Formula & Symmetry & Case & Method & Remark & Result \\
\hline
amorphous Zn$_{0.78}$La$_{0.22}$O$_{0.6}$N$_{0.34}$ & - & - & ML-r²SCAN+rVV10 & a learned potential made the glass & Young's modulus 85 GPa \\
FeZnTe$_2$ & P3m1, #156 & Fe antisite on the Zn site (Fe$_{\mathrm{Zn}}$), at the defect's most favorable μ limit & ML-r²SCAN+rVV10 with HSE06 band edges & further charges may be stable & defect formation energy at mid-gap 0.26 eV \\
amorphous SiO$_2$–Y$_2$O$_3$–Ta$_2$O$_5$ (63 mol% SiO$_2$, 30.8 mol% Y$_2$O$_3$, 6.2 mol% Ta$_2$O$_5$) & - & - & ML-r²SCAN & a learned potential made the glass & estimated band gap including tail states 4.33 eV \\
TiVGaN & P6$_3$mc, #186 & - & ML-r²SCAN & - & bulk elastic modulus 173 GPa \\
B$_{12}$O$_{13}$ & R$\bar{3}$, #148 & - & ML-r²SCAN & - & estimated electronic band gap 4.12 eV \\
SrZr$_{0.25}$Hf$_{0.75}$O$_3$–BaTiO$_3$ heterointerface, strained to Ca$_{0.5}$Pb$_{0.5}$HfO$_3$ (001) & - & - & an ML model of a dielectric-dependent hybrid with spin–orbit coupling & this method failed a lab check & conduction band offset E$_c$(BaTiO$_3$) − E$_c$(SrZr$_{0.25}$Hf$_{0.75}$O$_3$) -2.25 eV \\
LuCo$_4$B$_4$ & P4$_2$/nmc, #137 & (210) face & ML-r²SCAN & - & work function Φ 4.42 eV \\
Ga4SiGeTe3 & P42/nmc & - & ML-r²SCAN+rVV10 & - & elastic shear modulus 26.0 GPa \\
SrSn$_{0.5}$Ti$_{0.5}$O$_3$–KNbO$_3$ heterointerface, strained to SrHf$_{0.5}$Ti$_{0.5}$O$_3$ (001) & - & - & an ML model of a dielectric-dependent hybrid with spin–orbit coupling & this method failed a lab check & valence band offset E$_v$(SrSn$_{0.5}$Ti$_{0.5}$O$_3$) − E$_v$(KNbO$_3$) -0.45 eV \\
Ho$_2$Pd$_3$Ge$_5$ & Ibam, #72 & neutral vacancy on the Ge sublattice (V$_{\mathrm{Ge}}$), Ge-rich & ML-r²SCAN & - & formation energy E$_f$ 0.59 eV \\
SrCaScZn$_6$ & P6$_3$22, #182 & - & ML-r²SCAN & - & bulk elastic modulus 54 GPa \\
amorphous HfO$_2$–ZrO$_2$–Y$_2$O$_3$–TiO$_2$ (70.3 mol% HfO$_2$, 16.2 mol% ZrO$_2$, 8.1 mol% Y$_2$O$_3$, 5.4 mol% TiO$_2$) & - & - & ML-r²SCAN+rVV10 & a learned potential made the glass & Young's modulus 141 GPa \\
MoAlGe & P3$_2$12, #153 & neutral vacancy on the Mo sublattice (V$_{\mathrm{Mo}}$), Mo-rich & ML-r²SCAN & - & formation energy E$_f$ 2.13 eV \\
TcTi gate electrode on amorphous ZrO$_2$, with 4.5 O/nm² at the interface & - & - & ML-r²SCAN & a learned potential made the glass & unrelaxed work of separation 3.89 J m⁻² \\
Mn$_2$Pd$_9$Bi & P4/mmm, #123 & - & ML-r²SCAN & - & bare plasma frequency ω$_{pl}$ 3.60 eV \\
face-centered cubic Pt & - & dilute Si solute & ML-r²SCAN & - & enthalpy of solution from the pure element -1.40 eV \\
Hf5Sn3 on c-BN(001) & - & - & ML-r²SCAN & - & interfacial energy 2.83 J m⁻² \\
ZnGa$_2$SiP$_4$ & I$\bar{4}$2m, #121 & vacancy on the P sublattice (V$_{\mathrm{P}}$) & ML-DD-RSH-CAM & further charges may be stable & E(+1/0) - E$_{VBM}$ 1.12 eV \\
Li$_3$GaAl$_2$O$_6$ & C2/m, #12 & - & ML-r²SCAN & - & m$_h$ 2.31 mₑ \\
orthorhombic NiSi(011) deposited on cubic KH(110) & - & - & ML-r²SCAN+rVV10 & this method failed a lab check & work of interfacial separation 1.36 J m⁻² \\
Be$_3$Al$_7$ & Im$\bar{3}$m, #229 & (111) face & ML-r²SCAN & - & specific surface energy 0.87 J m⁻² \\
Co$_3$Si$_2$ & Cmcm, #63 & - & ML-r²SCAN, from the Fermi surface & - & ⟨ħω_p⟩ 3.31 eV \\
Mg$_2$ZnTeO$_6$ & Pna2$_1$, #33 & - & ML-r²SCAN & - & elastic shear modulus 66 GPa \\
O$_3$S$_3$ & R3, #146 & - & ML-HSE06 & - & estimated electronic band gap 3.62 eV \\